Machine-learning estimates, not calculations

[surrogate r2SCAN+rVV10] Pd3Sn(100) [Pm-3m]/CaO2(001) [I4/mmm] interface (remark: this method failed a lab check: work of separation): work of separation per unit area = 1.3 J m⁻²
[surrogate r2SCAN+rVV10] P6/mmm YB2(11-20) on Fm-3m Pd(110): work of separation per unit area = 4.6 J m⁻²
[surrogate r2SCAN+rVV10] P-3m1 SrMg2As2(0001) on F-43m GaAs(111)B: work of separation per unit area = 1.2 J m⁻²
[surrogate r2SCAN+rVV10] Ag(001)/MoB2(01−12) interface (remark: this method has passed no lab check, and failed one on pairs that react): interface separation energy = 2.4 J m⁻²
[surrogate r2SCAN+rVV10] P42/mnm TiO2(101) on Cmce KO(111): work of separation per unit area = 0.5 J m⁻²
[surrogate r2SCAN+rVV10] MoO3(100) [Pnma]/NaErS2(10-11) [R-3m] interface: work of separation per unit area = 0.6 J m⁻²
[surrogate r2SCAN+rVV10] R-3m AgScO2(0001) on P42/mnm GeO2(110): work of separation per unit area = 0.8 J m⁻²
[surrogate r2SCAN+rVV10] TiC(100) [Fm-3m]/FeRh(111) [Pm-3m] interface: work of separation per unit area = 3.4 J m⁻²
[surrogate r2SCAN+rVV10] Zr(0001) on LaAlO3(11−20) (rhombohedral perovskite structure) (remark: this method failed a lab check: a work of adhesion's change between two substrates): interface separation energy = 2.3 J m⁻²
[surrogate r2SCAN+rVV10] Im-3m Cr(110) on Immm K2PtS2(011) (remark: this method failed a lab check: work of separation): work of separation per unit area = 1.3 J m⁻²
[surrogate r2SCAN+rVV10] Pm-3m SrZrO3(100) on F-43m ScPtSb(100): work of separation per unit area = 1.3 J m⁻²
[surrogate r2SCAN+rVV10] HfMo2(110) [Fd-3m]/Ba2ZnSb2(011) [Ibam] interface (remark: this method failed a lab check: work of separation): work of separation per unit area = 2.1 J m⁻²
[surrogate r2SCAN+rVV10] Zr3Ge(100) [P4_2/n]/Pt(100) [Fm-3m] interface: work of separation per unit area = 5.6 J m⁻²
[surrogate r2SCAN+rVV10] ScAl3(100) [Pm-3m]/Nb4N5(100) [I4/m] interface: work of separation per unit area = 2.6 J m⁻²
[surrogate r2SCAN+rVV10] R-3m RbTbS2(10-14) on P63/mmc SrIn2P2(10-10): work of separation per unit area = 0.6 J m⁻²
[surrogate r2SCAN+rVV10] Fm-3m LaH2(111) on Pnma BaH2(001) (remark: this method failed a lab check: work of separation): work of separation per unit area = 0.9 J m⁻²